Crystal, Space group, Case, Theory, Remark, Result
a-SiO2-SrO-TeO2 (molar ratio 65:23:12), -, -, ML-r2SCAN+rVV10, a learned potential made the glass, ρ 3.33 g/cm^3
C2/m Gd3BiO3(001) on Fd-3m Si(100), -, -, ML-r2SCAN+rVV10 with HSE06 band edges, 4f levels left out, valence-band edge of Gd3BiO3 above that of Si 0.93 eV
BaAg2MgV2O8, P-3, H at an interstitial site, ML-r2SCAN with HSE06 band edges, further charges may be stable, acceptor level (−/0) above Ev 3.78 eV
Hf2RuAl3, P6_3/mmc, -, ML-r²SCAN, -, modulus of rigidity 98 GPa